crystal; symmetry; functional; lead of parallel spins over the best other order [meV per magnetic atom]
Fe2LuO; I41/amd; ML-DFT-r2SCAN; 2
CuMn7Si16O40; P1, No. 1; ML-r2SCAN+U+rVV10; -5
MnZnIn3B2O8; P2/m, No. 10; ML-r2SCAN+U; -7
Na2CoAuO4; Amm2, No. 38; ML-r2SCAN+U; -5